Estimates, from a fitted model

For each compound: ML-estimated second-order elastic constant C44 [GPa]; ML-estimated linear thermal expansion coefficient [ppm/K]; ML-estimated melting point [K]; ML-estimated compression modulus [GPa]
TiLi2I6O18 is 26.2 24.5 759 34.0
Eu5Hf3Pb3 is 25.3 15.4 1482 43.5
N5SbB2 is 26.6 12.9 888 54
Zn0.98Au0.02 is 40.6 26.9 719 74
CePdIn5 is 36.2 16.6 1229 73
SrMgZr3C2O12 is 47.8 7.9 1683 123
Al0.36Sc0.64N is 150 7.6 2374 194
PbCa0.3Ta0.7O3 is 64 7.8 1582 88
La2Si3W2O15 is 40.9 5.8 1670 107
Cs3Sb0.6Bi1.4Cl9 is 8.1 34.2 921 14.6
GeV is 104 11.9 1613 146
CeRu2Ga2 is 42.6 10.7 1570 125
Ga5Rh3 (P4/ncc) is 65 12.6 1346 153
Nb6PdTe is 65 8.4 1833 180
EuHgF4 is 19.4 17.8 1106 72
Zr3Tl2H18C9 is 9.3 21.9 633 19.3
Si2Ag4Mo3S12 is 20.1 11.5 1165 44.3
CoGe2Ti4Y2 is 60 10.5 1654 99
CaO0.95S0.05 is 77 13.1 2861 108
Pt3Cr2(CO4)3 (Ia-3d) is 50 8.2 1309 105
PH4F is 3.65 30.3 233 7.6
Tl3SbO3 is 11.6 19.7 760 23.9
Er0.98Sc0.02Sb is 27.2 11.0 2382 65
HfNb2 is 21.1 7.5 2130 140
Sm2CoO4 is 69 11.5 2098 146
PbFe2O4 is 40.5 9.7 1464 72
Si0.75Ge0.25C is 183 2.9 2501 216
CrCoFe is 117 11.4 1546 176
Ni3.04Al0.88Ta0.0752Ho0.0048 (Pm-3m) is 128 12.1 1550 181
Cl2CsK is 5.3 40.4 924 17.1
Pb3FeNb2O9 is 46.6 8.8 1462 113
CaAlTlF6 is 27.9 17.1 1028 51